Predictions of a model fitted to DFT for known or invented materials (not simulated directly):

compound  functional  remark  work of separation W_sep [J/m^2]
bilayer InS  ML-r2SCAN+rVV10  this method failed a lab check  0.24
bilayer SnI4O12  ML-r2SCAN+rVV10  this method failed a lab check  0.73